Estimated by a model fitted to DFT

fcc Pt(110) deposited on cubic YSb(100) / estimated r²SCAN+rVV10 / W_sep 3.04 J/m2
Fm-3m Ir(111) on Pbcn AlTaO4(010) / estimated r²SCAN+rVV10 (remark: this method failed a lab check: work of separation) / W_sep 1.42 J/m2
FeB-type ZrGe(001) deposited on orthorhombic AgCuS(001) / estimated r²SCAN+rVV10 (remark: this method failed a lab check: work of separation) / W_sep 1.98 J/m2
hexagonal NdGa2(10-12) deposited on tetragonal CdSnP2(110) / estimated r²SCAN+rVV10 (remark: this method failed a lab check: work of separation) / W_sep 1.88 J/m2
hexagonal CuAlO2(10-10) deposited on cubic ScNiSb(110) / estimated r²SCAN+rVV10 / W_sep 0.88 J/m2
Fm-3m VN(100) on I4/mmm Mn2Au(103) / estimated r²SCAN+rVV10 / W_sep 2.29 J/m2
tetragonal Mo5Si3(110) deposited on cubic ScNiSb(110) / estimated r²SCAN+rVV10 (remark: this method failed a lab check: work of separation) / W_sep 2.84 J/m2
tetragonal Cr5B3(112) deposited on orthorhombic AgCu2PS4(010) / estimated r²SCAN+rVV10 (remark: this method failed a lab check: work of separation) / W_sep 2.98 J/m2